{"formula": "orthorhombic CaTa₂O₄", "sg": "Pbcm, no. 57", "case": "(001) face", "xc": "ML-r2SCAN meta-GGA", "ionization potential [eV]": 2.50}
{"formula": "orthorhombic U₂Ga₃Mg", "sg": "Pmm2, no. 25", "case": "(110) face", "xc": "ML-r2SCAN meta-GGA", "surface energy [J/m²]": 1.25}